Surrogate-model predictions

According to ML-r²SCAN+rVV10, P63/mmc Dy(10-11) on Fm-3m LaH2(111) has a work per unit area to separate the interface into two free surfaces of 1.57 J/m².

At the ML-r²SCAN+rVV10 level, the Gd₂BiO₂(001)/Pt₃Si(111̄) interface shows a work per unit area to separate the interface into two free surfaces of 3.12 J/m².

At the ML-r²SCAN+rVV10 level, the Al(110)/Ni₃Se₂(101̄1) interface shows a work per unit area to separate the interface into two free surfaces of 1.65 J/m².

At the ML-r²SCAN+rVV10 level, P-6m2 MoC(11-20) on P63/mmc MoS2(0001) (remark: this method failed a lab check: work of separation) shows a work per unit area to separate the interface into two free surfaces of 1.02 J/m².

According to ML-r²SCAN+rVV10, Fd-3m YPt2(111) on P4/mmm NbIr(110) has a work per unit area to separate the interface into two free surfaces of 4.19 J/m².

At the ML-r²SCAN+rVV10 level, the SrMoO₄(112)/KLaO₂(101̄4) interface shows a work per unit area to separate the interface into two free surfaces of 0.77 J/m².

According to ML-r²SCAN+rVV10, the MgB₇(001)/LiZnP(110) interface has a work per unit area to separate the interface into two free surfaces of 1.5 J/m².

At the ML-r²SCAN+rVV10 level, Pm-3m Ti3InN(111) on Pnma Nb2C(100) shows a work per unit area to separate the interface into two free surfaces of 3.73 J/m².